Surrogate-model predictions for possibly hypothetical materials (not first-principles results):

With ML-r2SCAN, we obtain for SrB2Si2O8 (space group P21/c) a vibrational free energy (1000 K) of -97 meV/atom.
Calculations on CdMg2Se3 (space group Cc) with ML-r2SCAN+rVV10 yield a vibrational free energy (1000 K) of -415 meV/atom.
Calculations on Li3Nb2O8 (space group P2_1/c) with ML-r2SCAN yield a vibrational free energy (1000 K) of -202 meV/atom.
With ML-r2SCAN+rVV10, we obtain for CaP2SrZn (space group Cmc2_1) a vibrational free energy (1000 K) of -371 meV/atom.
Calculations on EuBi2O4Br (space group P4/mmm) with ML-r2SCAN yield a vibrational free energy (1000 K) of -334 meV/atom.
Calculations on GeO8W2 (space group Pnma) with ML-r2SCAN yield a vibrational free energy (1000 K) of -185 meV/atom.
Calculations on InPrRa2Te5 (space group Cmc2_1) with ML-r2SCAN yield a vibrational free energy (1000 K) of -568 meV/atom.
With ML-r2SCAN, we obtain for Sr3WO6 (tristrontium tungstate) (space group Cmc2_1) a vibrational free energy (1000 K) of -275 meV/atom.
Calculations on CrTe (space group P-3m1) with ML-r2SCAN+rVV10 yield a vibrational free energy (1000 K) of -473 meV/atom.
With ML-r2SCAN, we obtain for InLa2S6Sc (space group P2_1/c) a vibrational free energy (1000 K) of -379 meV/atom.
Calculations on AgCu3S3 (space group R-3) with ML-r2SCAN yield a vibrational free energy (1000 K) of -417 meV/atom.
With ML-r2SCAN+U, we obtain for N2O6Ti (space group P-31c) a vibrational free energy (1000 K) of -154 meV/atom.
With ML-r2SCAN, we obtain for CaMn (space group Cmcm) a vibrational free energy (1000 K) of -441 meV/atom.
With ML-r2SCAN+U, we obtain for double perovskite Ca2CoO6Te a vibrational free energy (1000 K) of -216 meV/atom.
With ML-r2SCAN+rVV10, we obtain for Ag2BaFr2S5Se2Si (space group P2_1/c) a vibrational free energy (1000 K) of -469 meV/atom.
Calculations on Ag4BrCl2I (space group P4mm) with ML-r2SCAN+rVV10 yield a vibrational free energy (1000 K) of -575 meV/atom.
Calculations on Cu2GaInMn2Se8Sn2 (space group P2_1/c) with ML-r2SCAN+rVV10 yield a vibrational free energy (1000 K) of -468 meV/atom.
With ML-r2SCAN, we obtain for Au3Ga5O12 (space group Ia-3d) a vibrational free energy (1000 K) of -216 meV/atom.
With ML-r2SCAN+rVV10, we obtain for C7H6ClNO5 (space group P21) a vibrational free energy (1000 K) of -3 meV/atom.
Calculations on AlSbSeZn (space group R3m) with ML-r2SCAN+rVV10 yield a vibrational free energy (1000 K) of -408 meV/atom.
Calculations on BiOF (bismuthyl fluoride) (space group R-3m) with ML-r2SCAN yield a vibrational free energy (1000 K) of -344 meV/atom.
With ML-r2SCAN, we obtain for Al2O6Sr2Zn (space group C2/m) a vibrational free energy (1000 K) of -222 meV/atom.
With ML-r2SCAN, we obtain for Co4NiGeAs5 (space group Aea2) a vibrational free energy (1000 K) of -348 meV/atom.
Calculations on HoO6ScY2 (space group R-3c) with ML-r2SCAN+U yield a vibrational free energy (1000 K) of -242 meV/atom.
Calculations on Au3Ho2RbS5 (space group Cmcm) with ML-r2SCAN yield a vibrational free energy (1000 K) of -455 meV/atom.
With ML-r2SCAN+rVV10, we obtain for CuGaGeS2SeSr2 (space group I2_12_12_1) a vibrational free energy (1000 K) of -425 meV/atom.
With ML-r2SCAN, we obtain for Fe4NiB4Au3 (space group Pmc21) a vibrational free energy (1000 K) of -291 meV/atom.
Calculations on AsCa2Cl (space group R-3m) with ML-r2SCAN+rVV10 yield a vibrational free energy (1000 K) of -404 meV/atom.
Calculations on Cu7F12Ni (space group R-3) with ML-r2SCAN+U yield a vibrational free energy (1000 K) of -346 meV/atom.
With ML-r2SCAN, we obtain for Sr3Ni20B6 (space group Fm-3m) a vibrational free energy (1000 K) of -300 meV/atom.
With ML-r2SCAN, we obtain for BaO7ReTa (space group R-3) a vibrational free energy (1000 K) of -259 meV/atom.
Calculations on Ge2Pd3Rh3 (space group I4_1md) with ML-r2SCAN yield a vibrational free energy (1000 K) of -410 meV/atom.